# Approximate values from a learned model for known or invented materials

ML-r2SCAN+rVV10 and r2SCAN run on AgTaO(SO3)2 (Cmcm) finished: strongest infrared line = 734 cm-1
ML-r2SCAN+rVV10 shifted to the HSE06 gap run on Se15H11ClO2 (P-1, no. 2) finished: birefringence at long wavelengths = 0.33
ML-r²SCAN run on Ir9Nb2Ge (Pmm2, no. 25) finished: reflectance (650 nm) = 57.2 %
ML-HSE run on BeSiAs2 (I-42d, no. 122), (101) surface plane, from the bulk band edges finished: electron affinity = 3.45 eV